Estimates, from a fitted model

# ML-estimated band gap [electronvolts]
Zn₄Te₃PdSe₃ is 1.0
EuAg₂SnS₄ is 1.9
Ca₂Ga₀.₉Al₀.₁GeN is 0.76
KLi₂Sb is 1.5
Gd₂GeSO₄ (Pbcm) is 3.6
LaGa3(FeO3)4 is 2.2
Cs₂Cd₃Te₃.₄O₀.₆ is 2.3
Li₂AgBiF₆ is 3.9
Be₂As₁.₇Sb₀.₃S₅ is 2.2
Ba₃SbBO₇ (Pnma) is 3.8
CdHg3(OCl2)2 is 2.7
Sr₂MgTeC₀.₁₈N₅.₈₂ is 2.5
Gd3Ag4SbS8 is 1.9
Sr₆Ba₃Ta₂Cl₆O₁₁ is 4.5
Rb₀.₆K₀.₄GaSe₂ is 2.6
K₃Lu₃Sb₂S₃Br₁₂ is 2.7
Mg₀.₇Sr₂Ni₀.₃TeO₆ is 4.0
Tl4Zn(SiS3)2 is 2.4
Sb₁.₅As₀.₅S₃ is 1.7
InCuSe₀.₂S₁.₈ (I4̄2d) is 1.4
Na7Br3O2 is 3.7
Cs₂WO₀.₆₄Cl₅.₃₆ is 1.2
LiGa(SnSe3)2 is 2.1
Sr2Y2CuPtO8 is 2.0
Ca₅Ge₂C₂O₁₃ is 5.7
CCl₁.₆F₂.₄ is 8.4
RbSmTe₂ is 2.2
Cs2S0.99Te0.01O4 is 6.7
RbZn₁₀SbTe₉Se₄ is 1.3
Sr₃Sm₂Mn₃S₉ is 2.0
Zr0.87Mg0.13O2 is 5.3
Cs₂Sn₃Bi₂Se₁₀ is 1.3